Sc3TaO7 (I2_12_12_1)
functional: ML-HSE06 hybrid DFT
high-frequency dielectric constant: 4.25

Ca4HfN4 (P2/m)
functional: ML-r2SCAN, averaged at 300 K, over all directions
average hole effective mass: 2.57 m_0

Cr2O2S (P3)
functional: ML-r2SCAN+rVV10
formation energy per atom: -1.88 eV/atom

amorphous Te53S32In15
functional: ML-r2SCAN+rVV10
remark: a learned potential made the glass
energy of formation ΔE_f: -0.12 eV/atom